| Compound | Symmetry | System | Method | Remark | Result |
|---|---|---|---|---|---|
| Pb(001) on top of SiO2(0001) (quartz structure) | - | - | ML-r²SCAN+rVV10 with HSE06 band edges | - | Ec − EF at the interface 1.8 eV |
| LaSc2As2Te | Pmc21 | - | ML-r²SCAN | - | intrinsic resistivity at 300 K 52 uOhm cm |
| GaHgI | P3m1 | - | ML-r²SCAN+rVV10 | - | predicted bandgap energy 0.0 eV |
| MoLaGaO6 | I-4 | - | ML-r²SCAN | - | ΔHf -2.6 eV per atom |
| amorphous Ge44S33Se23 | - | - | ML-r²SCAN+D3 | a learned potential made the glass | predicted electronic gap not counting tail states 1.8 eV |
| amorphous As31Sb27Te30Se12 | - | - | an ML model of a learned potential | - | mass per unit volume 5.5 g/cm³ |
| InPtTiLi | P4/nmm | - | ML-r²SCAN | - | ΔHf -0.6 eV per atom |
| MnCa2F6 | P-3m1 | - | ML-r²SCAN+U | - | hole effective mass mp* 11 m0 |
| SnIr2LaGe | P4/nmm | - | ML-r²SCAN | - | plasma frequency 3.7 eV |
| amorphous SiO2/HfO2 with a mixed-oxide dipole layer (50% V, 50% Yb) | - | - | ML-r²SCAN | a learned potential made the glass; this method failed a lab check; the HfO2 is largely crystalline | Vt shift -0.12 V |
| VBiTlCl6 | P-31c | - | ML-r²SCAN+U+rVV10 | - | hole effective mass mp* 20 m0 |
| ordered Sb2Se0.75S2.25 | P-1 | interstitial H | an ML model of the study of a defect (r²SCAN+rVV10, against HSE06's band edges) | further charges may be stable | defect formation energy at mid-gap under the most favorable growth conditions 0.8 eV |